* rhombohedral Bi₃Se₄(0001) on top of cubic BAs(111)B: ML-r2SCAN+rVV10 (remark: this method failed a lab check) work of separation 0.8 J m⁻²
* Ni₄Si₃B (space group No. 6): ML-r2SCAN E_f -0.4 eV/atom